| compound | space group | system | functional | cutoff frequency for 90% of the phonon heat transport [1/cm] |
|---|---|---|---|---|
| NdY3(BO3)4 | R32, No. 155 | 300 K | ML-DFT-r2SCAN | 235 |